Estimated by a model fitted to DFT

Calculations on an iron monoboride (210)/cubic cadmium sulfide (100) junction with estimated r2SCAN+rVV10 (remark: this method failed a lab check: work of separation) yield a separation work of 1.47 J m-2.

Calculations on a dititanium carbide (100)/NaRhO2(10-14) junction with estimated r2SCAN+rVV10 (remark: this method failed a lab check: work of separation) yield a separation work of 4.13 J m-2.

Calculations on a TbZn(100)/copper dialuminide (211) junction with estimated r2SCAN+rVV10 yield a separation work of 2.66 J m-2.

Calculations on Pm-3n Nb3Au(111) on I4/mcm CoSn2(100) with estimated r2SCAN+rVV10 yield a separation work of 3.1 J m-2.